Learned estimates of DFT results for known or invented materials

C8H6BrN3S [P2_1/c, no. 14], Se-on-Br substitution (Se_{Br}) by ML-r²SCAN with HSE06 band edges (remark: further charges may be stable) → transition level above valence band (+1/0) 0.50 eV
LaNaSe2 [R-3m, no. 166], (0001) slab, from the bulk band edges by ML-hybrid DFT (HSE06) → ionization potential 4.36 eV
interface of KTa0.5Nb0.5O3 with BaZr0.75Hf0.25O3, strained to KTa0.25Sb0.75O3 (001) by an ML model of a dielectric-dependent hybrid with spin–orbit coupling (remark: this method failed a lab check) → hole barrier from the first layer into the second 0.17 eV
VTi15Gd15NaO48 [P1, no. 1] by ML-r²SCAN+U → formation energy -3.48 eV per atom
Sc3C2 [P-3m1, no. 164] by ML-r²SCAN+D4 → bulk modulus 89 GPa
PdCu3Zn4 [P4/mmm], (001) surface by ML-RPBE → adsorption energy of O by RPBE 0.49 eV
YbCu4Ga8 [I4/mmm], (112) surface by ML-RPBE → adsorption energy of H by RPBE -0.06 eV
ScRbTe2 [R-3m, no. 166], Rb_Sc + Sc_Rb antisite pair, charge: 0 by ML-r²SCAN+rVV10 → energy to exchange two nearby atoms 2.79 eV